Values estimated by a neural network for materials that may not exist:

ML-r2SCAN+U run on RaCa2(VO4)2 (space group R-3) finished: hole mass = 4.9 m_e